{"compound": "Ac2Be2O5", "space_group": "C2/c, No. 15", "method": "ML-DFT (r2SCAN)", "remark": "without LO-TO splitting", "ω_max(Γ) [cm^-1]": 829}
{"compound": "Ba2Se3", "space_group": "I41md, No. 109", "method": "ML-r²SCAN+rVV10", "remark": "without LO-TO splitting", "ω_max(Γ) [cm^-1]": 220}
{"compound": "NaCrP2S6", "space_group": "P21/c", "method": "ML-DFT (r2SCAN)", "remark": "without LO-TO splitting", "ω_max(Γ) [cm^-1]": 631}
{"compound": "MgIn4Al8", "space_group": "I4/mmm, No. 139", "method": "ML-DFT (r2SCAN)", "remark": "without LO-TO splitting", "ω_max(Γ) [cm^-1]": 314}
{"compound": "CdAs2O4", "space_group": "Fd-3m, No. 227", "method": "ML-DFT (r2SCAN)", "remark": "without LO-TO splitting", "ω_max(Γ) [cm^-1]": 759}
{"compound": "TbY3S3N2", "space_group": "C2/m", "method": "ML-DFT (r2SCAN)", "remark": "without LO-TO splitting", "ω_max(Γ) [cm^-1]": 623}
{"compound": "Li2CaV4O12", "space_group": "P4/nbm, No. 125", "method": "ML-DFT (r2SCAN)", "remark": "without LO-TO splitting", "ω_max(Γ) [cm^-1]": 1004}
{"compound": "Sr4Nb2O9", "space_group": "P-3c1, No. 165", "method": "ML-DFT (r2SCAN)", "remark": "without LO-TO splitting", "ω_max(Γ) [cm^-1]": 749}
{"compound": "Sr3Eu3B12Rh14", "space_group": "C2/m", "method": "ML-DFT (r2SCAN)", "remark": "without LO-TO splitting", "ω_max(Γ) [cm^-1]": 733}
{"compound": "ordered PtSe0.5S0.5", "space_group": "P-4m2, No. 115", "method": "ML-DFT (r2SCAN)", "remark": "without LO-TO splitting", "ω_max(Γ) [cm^-1]": 415}
{"compound": "Li2O7", "space_group": "Cm, No. 8", "method": "ML-DFT (r2SCAN)", "remark": "without LO-TO splitting", "ω_max(Γ) [cm^-1]": 1459}
{"compound": "Nd2GaScO6", "space_group": "P21/c", "method": "ML-hybrid DFT (HSE06)", "remark": "without LO-TO splitting", "ω_max(Γ) [cm^-1]": 679}